Surrogate-model predictions

According to surrogate r2SCAN+rVV10, YGe(010) on YB<sub>6</sub>(110) has a work of separation of 2.9 J/m².